Neural-network predictions for possibly hypothetical materials (not first-principles results).

AgTa0.75Nb0.25O3/NaSbO3 on SrGeO3(001) / an ML model of a dielectric-dependent hybrid + SOC (remark: this method failed a lab check) / electron barrier from AgTa0.75Nb0.25O3 into NaSbO3: -0.55 eV